However they are worded, all statements below give machine-learned estimates of the named method's results, not calculations or measurements. Some random noise has been added.

The work of separation (relaxed, with the impurity staying on whichever surface gives the lower energy) obtained with ML-r2SCAN+rVV10 for Sn(100) bonded to fluorite-type CaF2(111) with 0.58 ML of B in between (remark: this method failed a lab check: a work of adhesion's change between two substrates) is 0.4 J/m2.
For the work of separation (relaxed separated slabs minus the joined interface, per unit area, with the impurity on its preferred side) of Bi(0001) in contact with Pd2Si(0001) (Fe2P structure) across an interface containing B impurities at 1.2e15 cm⁻² (remark: not checked against measurements), ML-r2SCAN yields 0.5 J/m².
The table lists the ML-r2SCAN+rVV10 relaxed work of separation for Ni(001) on RuO2(100) (rutile structure) with C at 7.2 atoms per nm² trapped beneath the film (remark: this method has passed no lab check, and failed one on pairs that react) as 1.8 J/m2.
As for Ru(0001) bonded to Pd2Si(11-21) (Fe2P structure) with 3.8 atoms/nm² of O in between (remark: this method has passed no lab check, and failed one on pairs that react), the relaxed interfacial work of separation with ML-r2SCAN+rVV10 comes out at 2.8 J/m².
ML-r2SCAN | the Fe(110)/delafossite-type PdCoO2(01-12) stack with 12.8 atoms/nm² of O between the layers (remark: not checked against measurements) | relaxed separation energy per unit area | 0.63 J/m2
The ML-r2SCAN result for the work of separation (relaxed, with the impurity staying on whichever surface gives the lower energy) of Ni(111) in contact with RuO2(110) (rutile structure) across an interface containing H at 0.60 monolayer coverage (remark: not checked against measurements) is about 0.7 J/m2.
